| formula | method | remark | result |
|---|---|---|---|
| interface of GaP with GaP$_{0.9375}$As$_{0.0625}$ on GaAs(001) | ML-HSE06 with spin–orbit coupling | this method failed a lab check | hole barrier from GaP into GaAs$_{0.0625}$P$_{0.9375}$ -0.02 eV |
| interface of In$_{0.5625}$Al$_{0.3125}$Ga$_{0.125}$As with Al$_{0.375}$In$_{0.625}$As on GaSb(110) | ML-HSE06 with spin–orbit coupling | this method failed a lab check | hole barrier from In$_{0.5625}$Al$_{0.3125}$Ga$_{0.125}$As into In$_{0.625}$Al$_{0.375}$As 0.04 eV |